Surrogate-model predictions

Compound	Method	Remark	Work of separation [J/m²]
ZrH2(101) on VN(100)	surrogate r2SCAN+rVV10	-	2.4
Ti3AlC(111) on CoAl(111)	surrogate r2SCAN+rVV10	-	4.8
NbAs(101) on ZrN(100)	surrogate r2SCAN+rVV10	-	2
Rb2Se(111) on Ge2Sb2Te5(0001)	surrogate r2SCAN+rVV10	-	0.2
PdCoO2(01-12) on Nb4AlC3(0001)	surrogate r2SCAN+rVV10	-	3.9
Fm-3m Ac(111) on Pm-3m SmRh(110)	surrogate r2SCAN+rVV10	-	2.2
Pd3B(001) on NbGa3(112)	surrogate r2SCAN+rVV10	-	3
Ca(001)/Mo-terminated Mo3Si(110) (A15 structure)	surrogate r2SCAN+rVV10	this method has passed no lab check, and failed one on pairs that react	2.3